Machine-learning estimates, not calculations

According to ML-predicted HSE06, Sc at a site normally held by Ga next to a single C atom replacing O in β-Ga2O3 (space group C2/m) (remark: shallow levels aren't counted) has a (+4/+3) level measured from the valence band maximum of 2.07 eV. According to ML-estimated HSE06, the C interstitial next to In at a site normally held by Si in 4H-SiC (space group P63mc) (remark: shallow levels aren't counted) has a +1/0 ionization level above the VBM of 1.53 eV. At the ML-estimated HSE06 level, B on Zr's site next to Fe on Zr's site in Hf0.5Zr0.5O2 in hafnia's polar orthorhombic form, with Hf and Zr in alternate (001) planes (remark: shallow levels aren't counted) shows a -4/-5 charge-state transition energy above the VBM of 5.47 eV. At the surrogate HSE06 level, Cd on Hf's site next to W on Hf's site in polar orthorhombic HfO2 (remark: shallow levels aren't counted) shows an energy of the -5/-6 transition above the valence band top of 5.69 eV. At the ML-HSE06 level, a complex of bromine on the oxygen site and a F_O substitution in α-Al2O3 (remark: shallow levels aren't counted) shows a 0/-2 thermodynamic level (from VBM) of 7.55 eV.